Values estimated by a neural network for materials that may not exist (not calculations).

ML-r²SCAN on a learned potential's paths gives Li interstitial migration in lithium antimonate (R3c) (ion charge: 1, path: the easiest) a diffusion energy barrier of 0.84 eV.
ML-r2SCAN meta-GGA gives ZnTl2F8 (P-3) (at 300 K) a lattice thermal conductivity κ_pure of isotopically pure material of 1.88 W/m·K.
ML-HSE06 hybrid DFT gives the (013) facet of Mg2BAs2Cl (Pnma) (from the bulk band edges) an IP of 5.21 eV.
ML-r²SCAN with HSE06 band edges gives N on the O site in YBa2SbO6 (Fm-3m) (in the growth regime where the defect forms most readily) (remark: further charges may be stable) a defect formation energy at mid-gap of 2.35 eV.
an ML model of the study of a defect (r²SCAN+rVV10, against HSE06's band edges) predicts that Ta on the S site in arsenic(II) sulfide (P2_1/c) (remark: further charges may be stable) has a defect formation energy at mid-gap under the most favorable growth conditions of 4.21 eV.
ML-r²SCAN+rVV10 gives BiInO3(100) on a cubic CdS(110) substrate (remark: this method failed a lab check) an interfacial work of separation of 0.97 J/m².
ML-r2SCAN meta-GGA predicts that Ca4Cu3Ga (Pmm2) has a shear modulus μ of 17.3 GPa.
ML-r2SCAN meta-GGA gives the (11-1) facet of Au2Mo5Tc6Nb6 (P2) a work function of 4.20 eV.
ML-r2SCAN meta-GGA predicts that the (101) surface of Y5Ni2Ge (I4/mcm) has a work function of 2.97 eV.
ML-r²SCAN+rVV10 with HSE06 band edges predicts that monolayer HfSe2 on IrTe2 (remark: this method failed a lab check) has an electron injection barrier of 0.30 eV.
ML-r²SCAN+rVV10 gives B30.8Si11.4O35.2N22.5 glass (remark: a learned potential made the glass) a formation energy of -1.91 eV/atom.
ML-r2SCAN meta-GGA gives a-HfO2 with a crystalline BaTiN2 overlayer, with 7 O/nm² at the interface (remark: a learned potential made the glass) a rigid work of separation of 3.28 J/m².
ML-r2SCAN meta-GGA predicts that Hg3Ni4Mg8Lu3 (P-3) has an estimated energy gap of 0.00 eV.
ML-r²SCAN+rVV10 with HSE06 band edges predicts that Pt3Sn(111) deposited on MgAl2O4(001) has an electron injection barrier of 3.86 eV.
ML-r2SCAN meta-GGA gives Zn4Ir2Y3 (C2/m) an estimated energy gap of 0.00 eV.
ML-r2SCAN meta-GGA predicts that Ti3Mn4Co5Ge4 (R3m) has a shear modulus μ of 107 GPa.
ML-r²SCAN with HSE06's shift predicts that amorphous Mg95La5 oxide (remark: a learned potential made the glass; this method failed a lab check) has an estimated optical band gap (Tauc) of 4.44 eV.
ML-r2SCAN meta-GGA predicts that a neutral N-site vacancy in Zr3Gd2N6 (C2/m) (N-rich chemical potentials) has a formation energy E_f of 2.66 eV.
ML-r2SCAN meta-GGA predicts that Ga4CdAs4S (R3m) has a low-frequency dielectric constant of 12.9.
ML-r²SCAN+U gives Cr and Nb on each other's sites in NbCrF6 (I4/mmm) (charge: 0) a defect formation energy E_form of a closely spaced antisite pair of 1.25 eV.
ML-r²SCAN with HSE06 band edges gives Se vacancy in BaFe2GeSe6 (P21212) (in the growth that favours it most) (remark: further charges may be stable) a defect formation energy at mid-gap of 1.14 eV.
ML-r2SCAN meta-GGA gives β-Ga2O3(010) covered by IrSn2 an interfacial energy σ of 1.55 J/m².
ML-r²SCAN+rVV10 with HSE06 band edges gives the KPrO2(0001)/Th3N4(0001) heterojunction (remark: 4f levels left out) a valence band offset Ev(KPrO2) − Ev(Th3N4) of 1.38 eV.
ML-r²SCAN with HSE06 band edges gives ZrN on AlGaSb2(001) (remark: this method failed a lab check) an electron injection barrier of 0.60 eV.